# Surrogate-model predictions for known or invented materials (not first-principles results)

ML-r2SCAN+rVV10 with HSE06 band edges run on Pm-3m Ti3AlC(100) on Fm-3m MgSe(100) (remark: this method failed a lab check) finished: n-type SBH = 0.13 eV
ML-r2SCAN with HSE06 band edges run on rhombohedral SmOF, Se_F defect, growth conditions most conducive to defect formation (remark: further charges may be stable) finished: formation energy ΔEf with the Fermi level at the center of the bandgap = 3.06 eV
ML-r2SCAN+rVV10 run on Al5In3Sn3CO13 in P4/nmm finished: estimated band gap Eg = 1.46 eV
ML-DFT-HSE06 run on cubic SrZn₄Te₅ in P2₁3 finished: estimated band gap Eg = 2.12 eV
ML-DFT-r2SCAN run on trigonal K₃As₅O₁₄ in P31m (remark: without LO-TO splitting) finished: top zone-centre optical mode = 947 cm⁻¹
ML-r2SCAN+rVV10 run on interface between Al (001) and Y₂Si₂O₇ (110) (thortveitite type) (remark: this method failed a lab check) finished: work of separation W_sep = 0.85 J m⁻²
ML-r2SCAN+rVV10 run on monoclinic Y₂Co₂Ga₃ in C2/m finished: bulk elastic modulus = 97 GPa
ML-r2SCAN+rVV10 run on SmOF2 in P-1, (101) surface (remark: 4f levels left out) finished: IP = 6.37 eV
ML-r2SCAN+rVV10 run on monoclinic Cs₆Li₃BAs₂₂ in Cm finished: hole effective mass = 2.64 m₀
ML-DFT-r2SCAN run on rhombohedral Hf₂Sc₂AlGaPt₂ in R3̄m finished: estimated band gap Eg = 0.00 eV
ML-DFT-HSE06 run on trigonal TiS₂ in P3̄m1, Hᵢ defect (remark: further charges may be stable) finished: (+/0) donor level above the valence band = 0.62 eV
ML-r2SCAN+rVV10 run on P4/nmm HfSiS(001) on P63mc BeO(10-10) (remark: this method failed a lab check) finished: work of separation W_sep = 0.38 J m⁻²
ML-r2SCAN+U run on monoclinic NiGa₂TeO₆ in C2/c, T = 300 K finished: κL (isotopically pure) = 7.9 W/m-K
ML-DFT-HSE06 run on monoclinic Y₄Sc₂Ge₆O₂₁ in Cc, vanadium atom occupying a Ge lattice site (remark: further charges may be stable) finished: (+/0) donor level above the valence band = 3.02 eV
ML-r2SCAN+rVV10 run on amorphous silicon aluminum oxynitride (Si₀.₅₂Al₀.₄₈O₀.₇₃₈N₀.₆₈₁) (remark: a learned potential made the glass) finished: Young's modulus = 180 GPa
ML-DFT-r2SCAN run on tetragonal Nb₆Os₈ClF(112) surface in I4̄ finished: γ_surf = 1.98 J m⁻²